These calculated values have been blurred a little, so none is exact.

In the approximate HSE06 description of a defect pair of a carbon-site vacancy and substitutional oxygen on the carbon site in 4H-silicon carbide, the pairing energy (energy released on pairing) for O_C^{••} + V_C^{••} → (O_C–V_C)^{••••} is -1.47 eV.
Our approximate r2SCAN estimate of the solute energy within In0.25Ga0.75As referenced to that within GaAs for a substitutional Mn impurity (Ga or In site) at the In0.25Ga0.75As/GaAs(001) interface (sheet concentration of 1.56×10¹⁴ atoms/cm²) is about -0.32 eV.
The value we adopt for the approximate r2SCAN band offset CBM(GaP) − CBM(Si) of the GaP/Si(001) interface is about 0.32 eV.
For the Φ_Bn for ScSi on Si(111), with segregated Sb (remark: this method failed its lab check), the approximate r2SCAN with HSE06 band edges value is about 0.0 eV.
For a defect pair of interstitial copper and substitutional sulfur on the oxygen site in low quartz (silica), the metastable E_CBM - E(+/0) expected from approximate HSE06 is 1.26 eV.
With exchange and correlation described by approximate r2SCAN, the pairing energy (energy released on pairing) for Cl_O^{•} + Ta_Zr^{×} → (Cl_O–Ta_Zr)^{•} for Cl on O's site next to Ta on Zr's site in monoclinic ZrO2 (P21/c) is 0.08 eV.
The approximate r2SCAN result for the E(0/2-) - E_VBM of a defect pair of interstitial hydrogen and interstitial hydrogen in 4H-silicon carbide is 2.69 eV.
The approximate HSE06 functional places the pairing energy (energy released on pairing) for neutral pair from neutral constituents for Al on Si's site next to a vacancy of O in alpha-quartz SiO2 (P3221) at about 2.1 eV.
Approximate r2SCAN+rVV10 with HSE06 band edges | the Sc(0001)/ZrS2 monolayer junction (remark: the sheet didn't stay whole; this method failed a lab check: a barrier's change between two contacts, against spectra) | Φ_Bp | about 1.18 eV
Approximate r2SCAN metastable E(7+/6+) - E_VBM for a defect pair of substitutional germanium on the gallium site and substitutional carbon on the oxygen site in beta-gallium oxide (C2/m, No. 12) (remark: the host may rearrange around C_O–Ge_Ga(+7); C_O–Ge_Ga(+7) may not be converged): about 0.02 eV.
We report the approximate HSE06 bulk-to-interface segregation energy ΔE_seg (GaAs bulk reference) for a substitutional In impurity (Al or Ga site) at the AlAs/GaAs(001) interface (sheet concentration of 1.56×10¹⁴ atoms/cm²) as -0.03 eV.
The table lists the approximate HSE06 E(-/3-) - E_VBM for substitutional tantalum on the hafnium site in ferroelectric orthorhombic hafnium oxide (remark: some electrons of Ta_Hf(-3) may be the host's own) as about 5.69 eV.
In approximate HSE06, the pairing energy (energy released on pairing) for neutral pair from neutral constituents associated with a defect pair of interstitial hydrogen and substitutional beryllium on the indium site in indium phosphide is 2.37 eV.
